Estimated by a model fitted to DFT

According to ML-predicted HSE, a phosphorus-on-oxygen substitution neighboring a sodium interstitial defect in α-quartz SiO2 (remark: shallow levels aren't counted) has a (-2/0) defect level below the bottom of the conduction band of 0.43 eV.
At the ML-HSE level, an arsenic-on-silicon substitution neighboring a magnesium-on-silicon substitution in 4H-SiC (remark: shallow levels aren't counted) shows a (0/+1) defect level above the top of the valence band of 0.31 eV.
According to estimated HSE, a niobium-on-hafnium substitution neighboring a chromium interstitial defect in monoclinic HfO2 (space group P21/c, No. 14) (remark: shallow levels aren't counted) has a (+1/+2) defect level above the top of the valence band of 3.21 eV.
According to ML-estimated HSE, an arsenic-on-hafnium substitution neighboring a manganese-on-silicon substitution in hafnon (HfSiO4) has a binding energy (As_{Hf} (q = -1) + Mn_{Si} (q = -1) → (As_{Hf}–Mn_{Si}) (q = -2), positive means attraction) of 0.7 eV.
According to surrogate HSE, a silver-on-gallium substitution neighboring a gallium self-interstitial in beta-Ga2O3 (space group C2/m, No. 12) has a binding energy (Ag_{Ga} (q = 0) + Ga_{i} (q = +3) → (Ag_{Ga}–Ga_{i}) (q = +3), positive means attraction) of 1.02 eV.
According to ML-r²SCAN, vacancy-assisted diffusion of substitutional germanium on magnesium sites in rock salt MgO (net charge 0) has a migration barrier of 2.56 eV.
According to ML-HSE, a tantalum-on-aluminum substitution neighboring a vacant aluminum site in α-Al2O3 (space group R-3c, No. 167) (remark: shallow levels aren't counted) has a (-3/-2) defect level above the top of the valence band of 7.16 eV.
According to ML-HSE, interstitial C next to interstitial O in monoclinic ZrO2 (space group P21/c) has a binding energy (neutral defects, positive means attraction) of 2.63 eV.
At the surrogate HSE level, vanadium (V, which isn't a vacancy) on Si's site next to interstitial Fe in zinc-blende SiGe (space group F-43m) (an ordered alloy) shows a binding energy (vanadium_{Si} (q = 0) + Fe_{i} (q = 0) → (vanadium_{Si}–Fe_{i}) (q = 0), positive means attraction) of 0.62 eV.
According to ML-estimated HSE, a carbon-on-nitrogen substitution neighboring a sodium-on-silicon substitution in β-Si3N4 (space group P63/m, No. 176) has a binding energy (neutral defects, positive means attraction) of 2.69 eV.
According to surrogate HSE, a sulfur-on-nitrogen substitution neighboring an yttrium-on-aluminum substitution in wurtzite AlN (remark: shallow levels aren't counted) has a (0/+1) defect level above the top of the valence band of 5.04 eV.
According to ML-HSE, P on Al's site next to interstitial H in zinc-blende AlAs (space group F-43m) (remark: shallow levels aren't counted) has a (-1/0) defect level above the top of the valence band of 1.68 eV.
At the surrogate r²SCAN level, Be migration by the interstitial mechanism in ZnTe (space group F-43m) (zinc-blende, charge +2) shows a migration barrier of 0.51 eV.
According to estimated r²SCAN, Nb migration by the interstitial mechanism in C (space group Fd-3m) (diamond-cubic, charge +2) has a migration barrier of 2.57 eV.
According to surrogate r²SCAN, vacancy-assisted diffusion of substitutional indium on silicon sites in orthorhombic NiSi has a migration barrier of 1.84 eV.
According to ML-estimated HSE, a chlorine-on-arsenic substitution neighboring a nickel-on-gallium substitution in zinc blende GaAs (space group F-43m, No. 216) (remark: shallow levels aren't counted) has a (-1/+1) defect level below the bottom of the conduction band of 0.12 eV.